Values estimated by a neural network for possibly hypothetical materials

| formula | symmetry | case | method | energy of formation [eV] |
|---|---|---|---|---|
| MnSn2F6 | C2/c | V(Mn)×, Mn-rich | ML-r2SCAN+U | 4.92 |